Ru3IrO8 (space group Immm) was studied in ML-HSE06 hybrid DFT, where its estimated electronic band gap equals 0.06 eV.
Sc2Mg3Sn3 (space group P63/mcm) was studied in ML-r2SCAN meta-GGA, where its plasma frequency ω<sub>p</sub> equals 2.44 eV.
Within ML-HSE06 hybrid DFT, C on O's site in K6Si2O7 (space group P21/c) (remark: further charges may be stable) is found to have a (+/0) charge transition level above the VBM of 1.67 eV.
Al1 H1 O7 Si1 Sm2 (space group P1) was studied in ML-r2SCAN meta-GGA, where its shear modulus of elasticity equals 71 GPa.
Within ML-HSE06 hybrid DFT, lanthanum stannate (space group P-1) is found to have an estimated electronic band gap of 3.79 eV.
Within ML-HSE06 hybrid DFT, a (110) slab of Mg1 Ni5 O6 (space group C2/m) (from the bulk band edges) is found to have a valence band maximum below the vacuum level of 5.96 eV.
Within ML-r2SCAN meta-GGA, a Ta<sub>3</sub>Sn/InAlP<sub>2</sub>(110) stack is found to have an interfacial energy of 0.62 J/m^2.
Within an ML model of the study of a defect (r2SCAN+rVV10, against HSE06's band edges), H at an interstitial site in Be7 Hg1 Te8 (space group F-43m) (remark: further charges may be stable) is found to have a defect formation energy at mid-gap under the most favorable growth conditions of 1.63 eV.